The numbers that follow are not calculations or measurements: all are machine-learned estimates of what the specified method would give. Some random noise has been added.

The film-substrate work of separation (including relaxation, with the impurity remaining on the surface where it is more stable) obtained with ML-estimated r²SCAN+rVV10 for an interface holding C at a dose of 1.4e15 cm^-2 between Bi (0001) and Ta-terminated TaB2 (0001) (remark: this method has passed no lab check, and failed one on pairs that react) is 0.7 J/m^2.
With ML-estimated r²SCAN+rVV10, the work of separation (relaxed, with the impurity staying on whichever surface gives the lower energy) for a film of Cu (001) on N-terminated tungsten carbide-type TaN (0001) with 7.7 atoms of Cl per square nanometre at the interface (remark: this method has passed no lab check, and failed one on pairs that react) is 0.54 J/m^2.
Note that the ML-estimated r2SCAN meta-GGA interfacial work of separation for Al (001) on corundum-type Al2O3 (0001) with 8.2 atoms of S per square nanometre between them (remark: not checked against measurements) is 0.71 J/m^2.
Within the ML-estimated r2SCAN meta-GGA approximation, the separation energy per unit area (after relaxation, impurity kept on the side that minimizes the energy) for the Co (0001)-on-SrO-terminated SrTiO3 (001) interface carrying 4.0 S atoms per square nanometre (remark: not checked against measurements) takes the value 0.5 J/m^2.
For an interface holding S impurities at 9.6e14 cm⁻² between Pt (001) and RuO2 (101) (remark: not checked against measurements), the ML-estimated r2SCAN meta-GGA separation energy per unit area (after relaxation, impurity kept on the side that minimizes the energy) is 0.2 J/m^2.
Going by ML-estimated r²SCAN+rVV10, the relaxed work of separation for Mo (110)/Mo2C (101) with 13.0 B atoms per square nanometre between film and substrate (remark: this method has passed no lab check, and failed one on pairs that react) should be 5.2 J/m^2.
The ML-estimated r2SCAN meta-GGA data give the interfacial work of separation for the interface between RuAl (110) and YOF (0001) containing 12.1 H atoms per square nanometre (remark: not checked against measurements) as about 0.13 J/m^2.
Here the relaxed interfacial work of separation for Cu (001) deposited over 8.9 atoms of B per square nanometre on Ta3N5 (110) (remark: this method failed its lab check) is given by ML-estimated r²SCAN+rVV10 as about 1.41 J/m^2.
For an interface holding B at 6.7 atoms per nm² between Ru (0001) and B-terminated HfB2 (0001) (remark: not checked against measurements), the work of adhesion (energy per area to part the interface into relaxed surfaces, leaving the impurity where the energy is lower) expected from ML-estimated r2SCAN meta-GGA is 3.19 J/m^2.
What does ML-estimated r²SCAN+rVV10 give for the impurity-modified work of separation of the interface between In (101) and YAlO3 (100) containing 5.3 atoms/nm² of C (remark: this method failed a lab check: a work of adhesion's change between two substrates)? 0.6 J/m^2.
ML-estimated r²SCAN+rVV10 | the TiN (001)/NaCl (001) interface with H at a coverage of 0.28 ML (remark: this method failed a lab check: a work of adhesion's change between two substrates) | relaxed interfacial work of separation | 0.3 J/m^2
Result for an interface holding 0.27 ML of O between Pt (111) and SrF2 (110) (remark: this method failed a lab check: a work of adhesion's change between two substrates), ML-estimated r²SCAN+rVV10 level, impurity-modified work of separation: 0.5 J/m^2.
The entry for the Rh (111)/rutile-type TiO2 (110) interface after the addition of 0.58 ML of S (remark: this method failed a lab check: a work of adhesion's change between two substrates) records the ML-estimated r²SCAN+rVV10 relaxed interfacial work of separation as 0.5 J/m^2.
In the ML-estimated r²SCAN+rVV10 description of RuAl (110) bonded to ScB2 (10-11) with 8.4 atoms/nm² of F in between (remark: this method has passed no lab check, and failed one on pairs that react), the relaxed separation work (lower of the values for leaving the impurity on the film or on the substrate) is 0.4 J/m^2.
With exchange and correlation described by ML-estimated r²SCAN+rVV10, the work of separation (relaxed, with the impurity staying on whichever surface gives the lower energy) for the Co (0001)-on-Li3PO4 (110) interface carrying B at a coverage of 0.12 ML (remark: this method failed a lab check: a work of adhesion's change between two substrates) is 1.1 J/m^2.
If ML-estimated r2SCAN meta-GGA is used for CoAl (110) on tungsten carbide-type TaN (10-10) with 2.6 O atoms per square nanometre between them (remark: not checked against measurements), the resulting relaxed separation work (lower of the values for leaving the impurity on the film or on the substrate) is about 1.0 J/m^2.
The table lists the ML-estimated r2SCAN meta-GGA relaxed film-substrate work of separation for a film of RuAl (110) on β-gallia-type Al2O3 (100) with 0.62 ML of Si at the interface (remark: not checked against measurements) as about 0.0 J/m^2.
Property: interfacial work of separation; system: LaAlO3 (11-20) coated with Na (110), with a sheet density of 1.4e15 Cl atoms per cm² at the boundary (remark: not checked against measurements); ML-estimated r2SCAN meta-GGA value: 0.65 J/m^2.
